| Crystal | Functional | Remark | n-type barrier height [eV] |
|---|---|---|---|
| Hf2Ga3/AlN(10-10) interface | ML-r2SCAN with HSE06 band edges | this method failed a lab check | 2.5 |
| LaSn3/SiGe(110) interface | ML-r2SCAN with HSE06 band edges | this method failed a lab check | 0.8 |
| NiAl on ZnSe(001) | ML-r2SCAN with HSE06 band edges | this method failed a lab check | 1.0 |
| NiAs2/Si(111) interface | ML-r2SCAN with HSE06 band edges | this method failed a lab check | 0.6 |